Neural-network predictions for materials that may not exist (not first-principles results)

[ML-r2SCAN meta-GGA] AgAlP2 in C2/m: absorptive part of the interband relative permittivity at 0.5 eV = 2.13
[ML-r2SCAN meta-GGA] tetragonal Cu1 Mo1 Ni2 in I4/mmm: absorptive part of the interband relative permittivity at 0.5 eV = 55
[ML-r2SCAN meta-GGA] orthorhombic B1 Ca1 Co2 P1 in Cmcm: absorptive part of the interband relative permittivity at 0.5 eV = 32.1
[ML-r2SCAN meta-GGA] orthorhombic Al4 Ga1 Mg6 Sc9 Zn1 in Pnma: absorptive part of the interband relative permittivity at 0.5 eV = 57
[ML-r2SCAN meta-GGA] monoclinic Al1 Mo4 W1 in C2/m: absorptive part of the interband relative permittivity at 0.5 eV = 62
[ML-r2SCAN meta-GGA] monoclinic Pd1 Se4 Zr2 in Cm: absorptive part of the interband relative permittivity at 0.5 eV = 7.2
[ML-r2SCAN meta-GGA] orthorhombic Ge1 Sn1 Y2 Zn1 in Pmmn: absorptive part of the interband relative permittivity at 0.5 eV = 27.4
[ML-r2SCAN meta-GGA] tetragonal Al1 Li4 Pd1 in P4/mmm: absorptive part of the interband relative permittivity at 0.5 eV = 41.4